Estimates for ideal, clean interfaces

Task: estimate the surrogate r2SCAN+rVV10 result for a film of CuAl (10-1) [C2/m] on CrB (010) [Cmcm].
Answer: work of separation W_sep 4.09 J m-2

Q: What does surrogate r2SCAN+rVV10 give for Pd (001) deposited on anti-rutile-type Ti2N (101) (remark: this method has passed no lab check, and failed one on pairs that react)?
A: The work of separation W_sep is 4.05 J m-2.

Q: What does surrogate r2SCAN+rVV10 give for Im-3m Li(110) on P42/mnm MgTa2O6(101) (remark: this method failed a lab check: work of separation)?
A: The work of separation W_sep is 1.72 J m-2.

Task: estimate the surrogate r2SCAN+rVV10 result for a film of CaSnO3 (001) [Pnma] on PbTe (110) [Fm-3m].
Answer: work of separation W_sep 0.6 J m-2

Q: What does surrogate r2SCAN+rVV10 give for a film of V5Si3 (100) [I4/mcm] on Ag3Sn (001) [Pmmn]?
A: The work of separation W_sep is 2.65 J m-2.

Q: What does surrogate r2SCAN+rVV10 give for a film of Na (110) [Im-3m] on YSb (100) [Fm-3m]?
A: The work of separation W_sep is 0.65 J m-2.

Q: What does surrogate r2SCAN+rVV10 give for a film of InTe (100) [Fm-3m] on BaMg2P2 (0001) [P-3m1] (remark: this method failed a lab check: work of separation)?
A: The work of separation W_sep is 0.63 J m-2.

Q: What does surrogate r2SCAN+rVV10 give for P6/mmm NbAu2(10-10) on P3121 Te(10-10) (remark: this method failed a lab check: work of separation)?
A: The work of separation W_sep is 2.81 J m-2.